Surrogate-model predictions

crystal	functional	remark	work of separation [J/m²]
film of YbIn(100) on RbAlF$_{4}$(111)	ML-r2SCAN+rVV10	this method failed a lab check: work of separation	0.79
Pm-3m Ca3SnO(110) on Fm-3m Rb2PtCl6(110)	ML-r2SCAN+rVV10	-	1.47
film of Ni$_{3}$B(010) on hexagonal BN(0001)	ML-r2SCAN+rVV10	this method failed a lab check: work of separation	1.26
film of WSe$_{2}$(0001) on WS$_{2}$(0001)	ML-r2SCAN+rVV10	-	0.39
P63/mmc WB2(0001) on Pm-3m Ti3InN(111)	ML-r2SCAN+rVV10	-	5.64
P63/mmc Sm(0001) on Fd-3m LaRh2(111)	ML-r2SCAN+rVV10	-	2.55
Au(111)–CaTiO$_{3}$(001) interface	ML-r2SCAN+rVV10	this method failed a lab check: a work of adhesion's change between two substrates	0.71
film of Fe$_{4}$N(100) on LiAlSi(100)	ML-r2SCAN+rVV10	this method failed a lab check: work of separation	3.27
film of FeCo(110) on SrPd$_{2}$(100)	ML-r2SCAN+rVV10	-	2.59
film of ZnGeN$_{2}$(010) on KLaO$_{2}$(10$\bar{1}$4)	ML-r2SCAN+rVV10	-	1.63
film of PtGe(101) on Fe$_{4}$N(110)	ML-r2SCAN+rVV10	-	3.61
Pnma Ru4Si3(001) on P63/mmc CuS(0001)	ML-r2SCAN+rVV10	-	2.22
film of Ti$_{2}$N(110) on HfGeO$_{4}$(112)	ML-r2SCAN+rVV10	this method failed a lab check: work of separation	3.61
Ti(0001)–RuSi(110) interface	ML-r2SCAN+rVV10	this method has passed no lab check, and failed one on pairs that react	4.54
Cr(110)–NaTaO$_{3}$(010) interface	ML-r2SCAN+rVV10	this method failed a lab check: a work of adhesion's change between two substrates	0.79
film of NbSb$_{2}$(20$\bar{1}$) on HoMg(100)	ML-r2SCAN+rVV10	-	2.57